Estimated by a model fitted to DFT

alpha-Al$_{2}$O$_{3}$, complex formed by a vanadium interstitial defect and a W-for-Al substitution by ML-predicted HSE06 => complex binding energy (energy cost of separating the pair) for (W$_{Al}$–vanadium$_{i}$)$^{2+}$ from W$_{Al}^{+}$ + vanadium$_{i}^{+}$ 0.7 eV
α-quartz SiO$_{2}$, Nb–B complex (Nb$_{Si}$–B$_{Si}$) by surrogate HSE06 => complex binding energy (energy cost of separating the pair) for (B$_{Si}$–Nb$_{Si}$)$^{-}$ from B$_{Si}^{-}$ + Nb$_{Si}^{0}$ 0.47 eV
monoclinic Ga$_{2}$O$_{3}$, Se–Mn complex (Se$_{O}$–Mn$_{Ga}$) by estimated HSE06 => complex binding energy (energy cost of separating the pair) for (Mn$_{Ga}$–Se$_{O}$)$^{+}$ from Mn$_{Ga}^{+}$ + Se$_{O}^{0}$ 0.25 eV
alpha-GaN, Ga–F complex (Ga$_{i}$–F$_{N}$) by surrogate HSE06 => complex binding energy (energy cost of separating the pair) for (F$_{N}$–Ga$_{i}$)$^{5+}$ from F$_{N}^{2+}$ + Ga$_{i}^{3+}$ -2.47 eV
diamond cubic Si in Fd-3m, interstitial Be next to interstitial Cu by estimated HSE06 => complex binding energy (energy cost of separating the pair) for neutral pair from neutral constituents 0.65 eV